The following values are all machine-learning estimates of the named functional's results, rather than calculations or measurements. Some random noise has been added.

Property: interfacial segregation energy (energy at the preferred interface site, taking the semiconductor interior as zero); system: a single manganese interstitial located at the silicon(001)/tungsten digermanide boundary (remark: an idealized interface); estimated r²SCAN value: about -1.6 eV.
Within estimated HSE06, the sequential binding energy (energy with which the preformed neutral cluster holds one further neutral interstitial) for the defect in diamond-cubic germanium (Fd3̄m) made by adding an interstitial palladium atom to a dopant-vacancy complex of composition P3V comes to 3.7 eV.
The estimated r²SCAN data give the relaxed separation work for copper(111) on yttrium tantalate (010) (M′-fergusonite type) with 9.3 atoms/nm² of magnesium where the two meet (remark: not checked against measurements) as 0.97 J m-2.
The estimated HSE06 value of the E_b for neutral pair from neutral constituents (isolated defects minus complex) for Li_i–B_i in zincblende Si0.5Ge0.5 (chemically ordered alloy) is 0.8 eV.
In this work, the best-site segregation energy for the iridium monosilicide/silicon(110) interface with one vanadium atom in an interstitial position (remark: an idealized interface) at the estimated r²SCAN level is about -2.1 eV.
The estimated r²SCAN prediction for the interface segregation energy of the W_i defect at the junction of alpha-FeSi2 and silicon(001) (remark: an idealized interface) is -2.8 eV.
System: the Ga-C pair (Ga(Y)–C(i)) in cubic Y2O3 (#206); functional: estimated HSE06; binding energy of the complex for neutral defects (positive means attraction): 1.69 eV.
With estimated r2SCAN+rVV10, the relaxed separation work for platinum(001) deposited over an amount of fluorine equivalent to 3/4 ML on Hf-terminated strontium hafnate (010) (orthorhombic perovskite type) (remark: this method failed a lab check: a work of adhesion's change between two substrates) is 1.9 J m-2.
For a defect pair of Ni in an interstitial position and O in an interstitial position in GaP, we find the estimated HSE06 association energy (neutral pair from neutral constituents, energy cost of separating the pair) to be 1.2 eV.
The entry for Ag<sub>i</sub>-Nb<sub>i</sub> in zinc blende SiGe (F-43m, an ordered alloy) records the estimated HSE06 E<sub>b</sub> (neutral pair from neutral constituents, energy cost of separating the pair) as about 0.7 eV.
The bulk-to-interface transfer energy (dopant energy at the best interface site minus that in the semiconductor) obtained with estimated r²SCAN for selenium at a site normally held by Si located at the silicon(001)/a-Hf0.5Zr0.5O1.45N0.36 boundary (remark: an idealized interface; a learned potential made the glass) is -1.5 eV.
The E_b for neutral pair from neutral constituents (energy cost of separating the pair) for the Mo-Br pair (Mo_Ge–Br_Ge) in diamond-cubic Ge (No. 227), according to estimated HSE06, is about 1.7 eV.
The estimated r²SCAN prediction for the solute segregation energy (energy with the dopant at its preferred interface site less that with it in the semiconductor) of the Co_i defect sitting between the aluminum film and the silicon(110) surface (remark: an idealized interface) is -2.5 eV.
Q: What is the estimated HSE06 binding energy E_b (neutral pair from neutral constituents, energy cost of separating the pair) for the F_i-La_Si associate in zinc-blende Si0.5Ge0.5 (an ordered alloy)? A: 1.56 eV.
The estimated r2SCAN+rVV10 relaxed work of separation (cost per unit area of detaching the film, with the impurity on the more favourable face) for a film of CuPd(110) on lead fluoride (111) (fluorite type) with an amount of nitrogen equivalent to 1/3 ML at the interface (remark: this method failed a lab check: a work of adhesion's change between two substrates) is about 0.4 J m-2.
